Output of a DFT surrogate for possibly hypothetical materials (not simulated directly):

amorphous As85Mg15 oxide / ML-HSE (remark: a learned potential made the glass) / predicted bandgap with tail states 4.3 eV
Y2AgNi2 [Cmmm] / ML-r²SCAN / predicted band gap E_g 0.0 eV
zinc tungstate (010) (wolframite type)/aluminum(111) interface / ML-r2SCAN+rVV10 with HSE06 band edges / barrier height Φ_Bn 0.3 eV
Ag2BaCaP2 [#164] / ML-r²SCAN / optical permittivity ε_opt 12
CaNiPd13Zn8 (11-29) surface [#143] / ML-GGA-PBEsol / γ_surf 1.4 J m⁻²
Ba3GdInS6 [P3] / ML-HSE / optical permittivity ε_opt 5.2
F12InMo3 [#14] / ML-r²SCAN / optical permittivity ε_opt 2.7
Li2C6H4O8Se2·2H2O [#2] / ML-r2SCAN and r2SCAN+rVV10 / optical permittivity ε_opt 2.9
ZrNi3 on GaAs(001) / ML-r²SCAN / γ_int 0.8 J m⁻²
amorphous Ge0.63Si0.17Lu0.16Sr0.04O1.88 / ML-r2SCAN+rVV10 (remark: a learned potential made the glass) / formation energy per atom -2.3 eV/atom
Gd14O16S7Si [#2] / ML-r²SCAN (remark: without LO-TO splitting) / highest-frequency Γ mode without LO–TO splitting 800 cm⁻¹
PdGa5/4H-SiC(000-1) metal-semiconductor junction / ML-r2SCAN with HSE06 band edges (remark: this method failed a lab check) / barrier height Φ_Bn 2.5 eV
amorphous Te0.37Si0.29Sb0.24Se0.1 / an ML model of a learned potential / specific mass 4.6 g/cm3
stack of two As2S2Se monolayers / ML-r2SCAN+rVV10 (remark: this method failed a lab check) / work of separation W_sep 0.30 J m⁻²
Ag(001) on SrMoO4(112) (scheelite structure) / ML-r2SCAN+rVV10 (remark: this method failed a lab check) / W_sep 0.6 J m⁻²
ErPt2/silicon(111) metal-semiconductor junction / ML-r2SCAN with HSE06 band edges (remark: this method failed a lab check; 4f levels left out) / barrier height Φ_Bn 0.6 eV